Estimates from a network trained on simulations for known or invented materials (not simulated directly):

When YNb4O10 (P1, No. 1) is calculated with ML-r²SCAN shifted to the HSE06 gap, the α_dir(589 nm) is 23.7 per μm.